Surrogate-model predictions

* m-HfO2, one Al atom in place of a host Hf atom as a nearest neighbour of the Br-on-O substitution: ML-predicted HSE06 fixed-charge binding energy for Al_Hf(-1) + Br_O(+3) → Al_Hf–Br_O(+2) 2.38 eV
* SiC (space group F-43m), Ca hopping via vacancies, 3C, on C's site, paired with a vacancy of C, charge -4: ML-predicted r2SCAN migration barrier 4.62 eV
* diamond cubic Si (space group Fd-3m), Sc atom occupying a Si site beside N replacing a Si atom: ML-HSE06 association energy for N_Si(+1) + Sc_Si(-1) → N_Si–Sc_Si(0) 2.02 eV
* wurtzite GaN (space group P63mc), Nb on Ga's site next to interstitial H: surrogate HSE06 fixed-charge binding energy for Nb_Ga(0) + H_i(+1) → Nb_Ga–H_i(+1) 1.06 eV
* alpha-Al2O3 (space group R-3c), Y on the Al site next to a N interstitial: ML-HSE06 binding energy when E_F lies at mid-gap 0.35 eV
* β-Ga2O3, substitutional magnesium on the gallium sublattice beside substitutional boron on the gallium sublattice: ML-HSE06 (remark: shallow levels aren't counted) E(0/-1) − E_VBM 1.16 eV